Estimated by a model fitted to DFT

{"compound": "I-42d AgGaTe2(110) on Pnma PbCl2(101)", "method": "ML-predicted r2SCAN+rVV10", "interfacial work of separation [J/m2]": 0.44}
{"compound": "ZrSi2 (021) (Cmcm)/Ru (10-11) (P63/mmc) interface", "method": "ML-predicted r2SCAN+rVV10", "interfacial work of separation [J/m2]": 4.84}
{"compound": "Fe (110) (Im-3m)/LaNi2 (100) (Fd-3m) interface", "method": "ML-predicted r2SCAN+rVV10", "interfacial work of separation [J/m2]": 3.23}
{"compound": "Ag (100) (Fm-3m)/CuAlO2 (01-12) (R-3m) interface", "method": "ML-predicted r2SCAN+rVV10", "remark": "this method failed a lab check: work of separation", "interfacial work of separation [J/m2]": 0.95}
{"compound": "Cd (10-10) (P63/mmc)/YSe (100) (Fm-3m) interface", "method": "ML-predicted r2SCAN+rVV10", "interfacial work of separation [J/m2]": 1.03}
{"compound": "Pm-3m TbZn(110) on I4/mmm Ba4Sb2O(001)", "method": "ML-predicted r2SCAN+rVV10", "remark": "this method failed a lab check: work of separation", "interfacial work of separation [J/m2]": 1.08}
{"compound": "Mo2N (001) (I41/amd)/TaN (10-10) (P-62m) interface", "method": "ML-predicted r2SCAN+rVV10", "interfacial work of separation [J/m2]": 3.64}
{"compound": "V3Ge (100) (Pm-3n)/Rb2S (111) (Fm-3m) interface", "method": "ML-predicted r2SCAN+rVV10", "remark": "this method failed a lab check: work of separation", "interfacial work of separation [J/m2]": 0.88}
{"compound": "TaS3 (10-1) (P21/m)/CrB (021) (Cmcm) interface", "method": "ML-predicted r2SCAN+rVV10", "interfacial work of separation [J/m2]": 2.77}
{"compound": "SrCN2 (01-12) (R-3m)/KErTe2 (10-14) (R-3m) interface", "method": "ML-predicted r2SCAN+rVV10", "interfacial work of separation [J/m2]": 0.48}
{"compound": "Ca2Si (001) (Pnma)/MoO3 (100) (Pnma) interface", "method": "ML-predicted r2SCAN+rVV10", "interfacial work of separation [J/m2]": 2.37}
{"compound": "P63/mmc Ti(0001) on Fm-3m LaP(100)", "method": "ML-predicted r2SCAN+rVV10", "remark": "this method failed a lab check: work of separation", "interfacial work of separation [J/m2]": 2.43}